Estimates, from a fitted model

For each compound: ML-estimated energy gap [electron volts]; ML-estimated volume per atom [Å³/atom]; ML-estimated Debye temperature θ_D [K]
Dy0.06Lu1.94NiMnO6 is 1.62 10.68 420
Cu0.1Li0.9GaO2 is 3.06 10.60 520
Cs0.9La0.1Zn4P3 is 1.18 21.6 280
BeGd2O4 is 5.84 12.69 410
Si0.92Ga0.08 is 1.00 20.1 550
Al0.5Ga0.5AsO4 is 5.48 13.70 350
AgSeO4 is 1.20 13.92 240
Ba4Ga2Bi3Se10Br15 is 1.87 31.8 150
Ca3MoO6 is 2.94 12.91 500
P3Ru2 is 0.87 14.31 560
TiSe0.6S1.4 is 0.44 19.92 290
Cu3NbS3.47Se0.53 is 2.46 20.4 290
N1.8Se0.2H8TeCl6 is 2.79 16.02 200
SnSe0.06S0.94 is 1.10 24.6 220
Cu0.05As1.9Te2.175Se0.725 is 0.79 27.3 190
K0.8C0.2MnSe4 (space group Cmcm, orthorhombic) is 1.60 27.3 160
Ho6Cu2O11 is 2.28 12.84 380
Nd0.36Gd0.64AlO3 is 6.73 10.57 590
Tl3AsTe3 is 0.80 32.5 98
FKO3SiSr is 6.75 15.81 410
Ga1.77Fe0.23O3 is 3.61 10.51 560
GaAs0.98Bi0.02 is 1.22 22.8 330
K3AlSb0.3P1.7 is 1.51 30.4 240
Ni(BrO3)2 (space group P21, monoclinic) is 3.90 14.13 290